Machine-learning estimates, not calculations

P-3m1 Ta2C(01-11) deposited on Ibam SiSe2(100); estimated r2SCAN+rVV10 (remark: this method failed a lab check: work of separation); work of separation: 1.87 J/m²
I4/mcm Pt3Ge(101) deposited on Fdd2 PtF4(010); estimated r2SCAN+rVV10 (remark: this method failed a lab check: work of separation); work of separation: 1.5 J/m²
I4mm Pb2ZrTiO6(110) [perovskite (100)] deposited on Pm-3m Mg3NF3(100); estimated r2SCAN+rVV10; work of separation: 2.82 J/m²
P-3m1 Mg3Sb2(0001) on Fm-3m BaO(100); estimated r2SCAN+rVV10; work of separation: 1.13 J/m²
Pm-3m NiAl(111) deposited on Fm-3m Cs2TeBr6(111); estimated r2SCAN+rVV10 (remark: this method failed a lab check: work of separation); work of separation: 0.87 J/m²
Pm-3m VRh3(110) deposited on Fm-3m ZrB12(100); estimated r2SCAN+rVV10; work of separation: 4.33 J/m²
Fm-3m Fe3Al(100) deposited on P6/mmm NbB2(10-11); estimated r2SCAN+rVV10; work of separation: 4.24 J/m²
V-terminated V2AlC(0001) (211 MAX structure) with a Sc(0001) overlayer; estimated r2SCAN+rVV10 (remark: this method has passed no lab check, and failed one on pairs that react); work of separation: 3.92 J/m²
P4/nmm SmSF(001) on Fm-3m CaO(100); estimated r2SCAN+rVV10; work of separation: 0.54 J/m²
R32 Ni3Se2(10-11) on Fmmm Rb2P3(001); estimated r2SCAN+rVV10 (remark: this method failed a lab check: work of separation); work of separation: 0.38 J/m²
Pm-3m RbAu(110) deposited on F-43m InP(100); estimated r2SCAN+rVV10; work of separation: 1.3 J/m²
I41/amd Mo2N(100) on P63/mmc Co(0001); estimated r2SCAN+rVV10; work of separation: 3.82 J/m²